Estimates, from a fitted model

Columns: ML-estimated lattice constant a [nm]; ML-estimated mean atomic volume [Å³]
ZnBeTe2 (R3m): 0.495, 25
GdP3Cu4 (P4/nmm): 0.491, 14.8
Rb4BeP2 (R-3m): 0.578, 36
Ag2BaV4O12 (P4/nbm): 0.95, 14.8
K3MoO3F3 (R3): 0.617, 16.9
CeSi3Cu (I4mm): 0.424, 17.6
Ni3AlPt2 (Fd-3m): 0.580, 12.7
Ba3MgGaO6 (R-3c): 1.01, 15.7
Al2Sr0.79Zn0.21O4 (Fd-3m): 0.99, 12.6
RbV2FeH2O8 (P-3): 0.70, 13.0
KZrCu3Sb4 (P-43m): 0.73, 24
La3AlCoSe7 (P63): 1.05, 25
Ce6Nb4Sn43 (P63/mcm): 0.79, 26
H14Cr2N8O (P-3): 0.81, 8.6
Cs3W2Li10O (I4/mmm): 0.76, 29
KAlO4 (F-43m): 0.613, 14.4
Ga2Be3Ge6O18 (P6/mcc): 0.91, 12.2
TmNiSi (P4/nmm): 0.531, 16.5
Zr0.12Hf0.88C0.87 (Fm-3m): 0.531, 13.2
Cd3AsSe4Cl (P63mc): 0.79, 26
CeBiAg (F-43m): 0.528, 28
PrMo6S12 (I4/m): 0.92, 18.3
SnPd2Ru (Fm-3m): 0.614, 15.5
Ti3MgN (Pm-3m): 0.420, 14.7
K2NaBiF6 (Fm-3m): 0.88, 17.4
Cu8.06Pt1.794Si3.1145Ge0.0315 (P63/m): 0.75, 12.6
Se1.75TaTe0.25 (R3m): 0.355, 22
Rb1.44Mg1.41Ti6.59O16 (I4/m): 0.92, 12.4
Ca3.75Lu0.25Bi3 (I-43d): 1.02, 32
Ni2Ti2Ge (P42/mnm): 0.69, 13.7
La1.8Ce0.2C2.566 (I-43d): 1.08, 18.4
SmNi3Mg3 (I4/mmm): 0.72, 18.0